Machine-learning estimates for materials that may not exist (not first-principles results):

ML-DFT (r2SCAN) run on CuRhTe (space group Pnma) finished: energy of the lowest non-ferromagnetic order relative to the ferromagnetic state = 1 meV per magnetic atom
ML-r2SCAN+rVV10 run on FePd2F8 (space group C2/m) finished: energy of the lowest non-ferromagnetic order relative to the ferromagnetic state = -50 meV per magnetic atom